None of the values below was calculated or measured; each is a machine-learned estimate of what the named method would yield. Some random noise has been added.

Next is the Rh (001)/SnO2 (110) (rutile type) boundary decorated with nitrogen at a coverage of 1/2 ML (remark: not checked against measurements), where ML-DFT (r2SCAN) puts the separation energy per unit area (after relaxation, impurity kept on the side that minimizes the energy) at 0.4 J/m².
Question: For Pd (001) in contact with HfO2 (-111) (baddeleyite structure) across an interface containing 2.3 atoms/nm² of silicon (remark: not checked against measurements), what is the separation energy per unit area (after relaxation, impurity kept on the side that minimizes the energy) in ML-DFT (r2SCAN)? Answer: 0.8 J/m².
If ML-DFT (r2SCAN) is used for Cu3Au (111) on VB (101) (CrB type) with 8.9 atoms of boron per square nanometre trapped beneath the film (remark: not checked against measurements), the resulting interfacial work of separation is 2.73 J/m².
The ML-DFT (r2SCAN) number for the relaxed work of separation of the interface between Co (0001) and SrO-terminated SrTiO3 (001) (cubic perovskite type) containing chlorine at 4.0 atoms per nm² (remark: not checked against measurements) is 0.2 J/m².
Applied to Ta (110)/AlN (11-20) (wurtzite type) with aluminum at a coverage of 1/4 ML between film and substrate (remark: not checked against measurements), ML-DFT (r2SCAN) gives the interfacial work of separation as 2.1 J/m².
Turning to the Au (111)/TaSi2 (10-11) (C40 type) interface with 10.8 chlorine atoms per square nanometre (remark: this method has passed no lab check, and failed one on pairs that react), the ML-r²SCAN+rVV10 film-substrate work of separation (including relaxation, with the impurity remaining on the surface where it is more stable) amounts to 0.5 J/m².
In this work, the impurity-modified work of separation for an overlayer of TiN (001) on NiSi2 (110) (fluorite type) with 2.4e14 phosphorus atoms per square centimetre at the buried interface (remark: not checked against measurements) at the ML-DFT (r2SCAN) level is 0.4 J/m².
Estimated relaxed separation energy per unit area for Rh (111) bonded to VN (001) (rock salt type) with 1.2e15 atoms/cm² of phosphorus in between (remark: not checked against measurements) (ML-DFT (r2SCAN)): about 0.6 J/m².
Evaluating the work of adhesion (energy per area to part the interface into relaxed surfaces, leaving the impurity where the energy is lower) for NaCl (001) (rock salt type) covered first with manganese at 1/2 monolayer coverage and then with Cr (110) (remark: not checked against measurements) with ML-DFT (r2SCAN) gives about 0.7 J/m².
Here the relaxed work of separation (impurity left on the energetically preferred surface) for the Ni (111)/LaInO3 (100) (orthorhombic perovskite type) interface after the addition of 6.4 silicon atoms per square nanometre (remark: this method failed a lab check: a work of adhesion's change between two substrates) is given by ML-r²SCAN+rVV10 as about 2.1 J/m².
For a system consisting of CuAu (101) on Cu2O (111) (cuprite type) with hydrogen at a dose of 4.3e14 cm^-2 trapped beneath the film (remark: not checked against measurements), the ML-DFT (r2SCAN) relaxed work of separation (cost per unit area of detaching the film, with the impurity on the more favourable face) is 1.1 J/m².
Entry for the CuAu (101)/Ni2Si (210) (Co2Si type) interface after the addition of nitrogen at a dose of 2.4e14 cm^-2 (remark: this method has passed no lab check, and failed one on pairs that react): ML-r²SCAN+rVV10 work of separation = 2.57 J/m².
Within ML-r²SCAN+rVV10, the interfacial work of separation for an overlayer of Pt (111) on LaInO3 (001) (orthorhombic perovskite type) with sulfur at a coverage of 2/3 ML at the buried interface (remark: this method failed a lab check: a work of adhesion's change between two substrates) comes to 0.72 J/m².
Our ML-DFT (r2SCAN) estimate of the work of separation after relaxation for the Au (001)/V-terminated VB2 (0001) (aluminium diboride type) interface after the addition of 6.5 atoms/nm² of carbon (remark: not checked against measurements) is about 2.09 J/m².
The ML-DFT (r2SCAN) number for the separation energy per unit area (after relaxation, impurity kept on the side that minimizes the energy) of the interface between Mg (0001) and TiB (210) (FeB type) containing 3.8e14 atoms/cm² of oxygen (remark: not checked against measurements) is 1.7 J/m².
In the ML-r²SCAN+rVV10 description of La (111) on Ti-terminated TiB2 (0001) (aluminium diboride type) with hydrogen at 7.4 atoms per nm² trapped beneath the film (remark: this method has passed no lab check, and failed one on pairs that react), the relaxed separation work is 2.30 J/m².
